Task: estimate the ML-r2SCAN+rVV10 result for monoclinic Ga₂Al₄Mg₆Ba₃P₁₂ [C2/m].
Answer: shear modulus G 36.2 GPa

Task: estimate the ML-r2SCAN+rVV10 result for monoclinic SrAlO₅As [C2/c].
Answer: shear modulus G 61 GPa

Q: What does ML-r2SCAN meta-GGA give for LaSb2Ga2N [I4/mmm]?
A: The shear modulus G is 27.5 GPa.

Q: What does ML-r2SCAN meta-GGA give for rhombohedral DyKS₂ [R-3m]?
A: The shear modulus G is 31.3 GPa.

Q: What does ML-r2SCAN meta-GGA give for orthorhombic GaIn₄Mg [Pmmm]?
A: The shear modulus G is 7.2 GPa.

Q: What does ML-r2SCAN meta-GGA give for monoclinic nickel metasilicate (NiSiO₃) [C2/m]?
A: The shear modulus G is 55 GPa.

Task: estimate the ML-GGA-PBEsol result for tetragonal In₆AuSr [P4/mmm].
Answer: shear modulus G 15.4 GPa

Q: What does ML-r2SCAN meta-GGA give for rhombohedral Lu₂KTe₄ [R-3m]?
A: The shear modulus G is 9.4 GPa.

Task: estimate the ML-r2SCAN+U result for SrMgCrO5 [C2/c].
Answer: shear modulus G 30.3 GPa

Task: estimate the ML-r2SCAN meta-GGA result for tetragonal Pt₃RhNi₂ [P4/mmm].
Answer: shear modulus G 108 GPa

Task: estimate the ML-r2SCAN+rVV10 result for Nb3VS6O2F4 [P-1].
Answer: shear modulus G 22.5 GPa

Q: What does ML-r2SCAN meta-GGA give for orthorhombic Ni₃Ac₂Si₂ [Pmma]?
A: The shear modulus G is 32.2 GPa.